Surrogate-model predictions for known or invented materials.

Crystal & Symmetry & Case & Theory & Remark & Result \\
\hline
Hf8W4N & R-3m & V_N^{0}, N-rich & ML-r2SCAN meta-GGA & - & defect formation energy 3.90 eV \\
trigonal Sb2Te(0001) grown on monoclinic AlGa3N4(010) [wurtzite (11-20)] & - & - & ML-r2SCAN+rVV10 & this method failed a lab check & ideal work of separation 0.52 J/m2 \\
copper zinc germanium sulfide & I-4 & - & ML-r2SCANh & without LO-TO splitting & highest optical phonon frequency at Γ 379 cm^-1 \\
Sc2Pd3Al5 & Cmc21 & - & ML-r2SCAN meta-GGA & - & bulk resistivity at room temperature 42.4 μΩ-cm \\